Output of a DFT surrogate (not simulated directly).

With ML-r2SCAN+rVV10, we obtain for monolayer MoSe2/Pd (111) a W_ad (unrelaxed) of 1.32 J/m².
Calculations on a V(F) center in ordered Hf0.5Zr0.5F4 (Pcca) with ML-HSE06 (remark: further charges may be stable) yield a trap level E_t − E_v (+1/0) of 7.10 eV.
Calculations on the Co2 O4 Si1(101) surface (I-42d) with ML-r²SCAN yield a surface energy σ of 1.07 J/m².
Calculations on Bi3 F10 Tl1 (P2/m) with ML-HSE06 yield a predicted band gap E_g of 5.39 eV.
Calculations on Au2 Ca1 Ga2 Pt1 Ti3 (P2/c) with ML-r²SCAN yield a formation energy of -0.66 eV atom⁻¹.
With ML-r2SCAN+rVV10, we obtain for cubic MgRh2O4 (100) grown on monoclinic HgCdO2 (11-1) (remark: this method failed a lab check) an ideal work of separation of 1.75 J/m².
Calculations on the Hg2 Rh8 S4 Zn3(010) surface (Cmmm) with ML-RPBE yield a nitrogen adsorption energy calculated with the RPBE functional of 1.87 eV.
With ML-r²SCAN, we obtain for Ir3 Pt1 Rh8 V2 Zr2 (Amm2) a bulk modulus B of 270 GPa.
With ML-r2SCAN+rVV10, we obtain for V2O5 (001) (shcherbinaite structure) with a Cr (110) overlayer (remark: this method failed a lab check) an ideal work of separation of 2.62 J/m².
With ML-r²SCAN, we obtain for the AlGaN2 (10-10)/Mg2Y interface an interface energy E_int of -0.73 J/m².
With ML-r2SCAN+rVV10, we obtain for amorphous Sc43W33Zr24 oxynitride with 50% N (remark: a learned potential made the glass) an energy of formation ΔE_f of -2.31 eV atom⁻¹.
With ML-HSE06, we obtain for Ba2GaVN4 (C2/c) a predicted band gap E_g of 2.86 eV.
With ML-r²SCAN, we obtain for DyTiO3F (P2/m) a formation energy of -3.77 eV atom⁻¹.
With ML-r²SCAN, we obtain for the Mn4 Si4 Y3(110) surface (Immm) a surface energy σ of 1.61 J/m².
Calculations on monolayer MoSe2/NbN (100) with ML-r2SCAN+rVV10 with HSE06 band edges (remark: this method failed a lab check) yield an electron injection barrier of 0.33 eV.
Calculations on Co1 O4 Pa1 (I41md) with ML-r²SCAN (remark: without LO-TO splitting) yield a top zone-centre optical mode of 741 cm-1.
With ML-r²SCAN, we obtain for C4 La2 Mn1 (P-31m) a predicted band gap E_g of 0.00 eV.
With ML-r²SCAN, we obtain for Mg4AgIn2 (Cmmm) a G of 19.9 GPa.
With ML-r²SCAN, we obtain for Ge0.6Ga0.28W0.12O1.98 glass (remark: a learned potential made the glass) a dielectric constant κ (static) of 7.23.
Calculations on Fm-3m CdF2(110) on P63/mmc K3Sb(0001) with ML-r2SCAN+rVV10 with HSE06 band edges yield a valence band offset E_v(film) − E_v(substrate) of -4.89 eV.
With ML-r²SCAN, we obtain for the Hf3 La1 N5(100) surface (Cmcm) an IP of 3.73 eV.
Calculations on Os1 Sb3 Th1 (Pbcm) with ML-r²SCAN yield a bulk resistivity at room temperature of 77 micro-ohm cm.
With ML-r²SCAN, we obtain for the Be3 Li1 Na1 O4(110) surface (I4/m) an IP of 4.65 eV.
Calculations on As4 La3 Ru4 (Immm) with ML-r²SCAN yield a formation energy of -0.90 eV atom⁻¹.